Machine-learning estimates, not calculations

ZrSiO4 (I41/amd), interstitial Sb diffusion, zircon-type, charge +3; ML-predicted HSE06; long-range migration barrier: 1.46 eV
ZrO2 (P21/c), vanadium migration by the interstitial mechanism, monoclinic, charge +5; estimated r2SCAN; migration barrier: 1.98 eV
GaAs, O_i in charge state -2, zinc-blende; ML-estimated r2SCAN; migration enthalpy: 1.79 eV
germanium, Si in interstitial configuration [0]; surrogate HSE06; hopping barrier for long-range diffusion: 0.68 eV
LiTaO3, +3 state of I in interstitial configuration, rhombohedral; estimated r2SCAN; diffusion barrier: 2.06 eV
HfO2, interstitial B atoms carrying total charge +1, monoclinic; estimated HSE06; migration barrier: 1.34 eV
garnet Y3Al5O12, interstitial As, q = +5; ML-r2SCAN; migration barrier: 1.64 eV
TiO2 (I41/amd), interstitial Cu, q = +3, anatase; ML-r2SCAN; migration barrier: 1.1 eV
MgO, P_O with a neighbouring V_O in the -1 charge state, rock-salt; estimated HSE06; migration energy: 4.82 eV
bulk hexagonal BN, interstitial Cu atoms carrying total charge +2; ML-estimated HSE06; hopping barrier for long-range diffusion: 0.26 eV
AlAs (F-43m), +4 state of mobile interstitial W, zinc-blende; ML-estimated HSE06; hopping barrier for long-range diffusion: 2.07 eV
rutile SnO2, Si interstitial, q = 0; ML-r2SCAN; migration energy: 0.96 eV
Al2O3 (R-3c), interstitial Cr, q = +1, corundum; ML-r2SCAN; migration barrier: 3.18 eV
fluorite CaF2, +2 state of Au atom at an interstitial site; ML-estimated r2SCAN; migration barrier: 1.96 eV
HfSiO4, interstitial As atom in charge state 0, zircon-type; surrogate r2SCAN; kinetic barrier to long-range diffusion: 0.55 eV
GaP (F-43m), Ga-site K with an adjacent Ga vacancy in charge state -5, zinc-blende; ML-r2SCAN; migration energy: 2.29 eV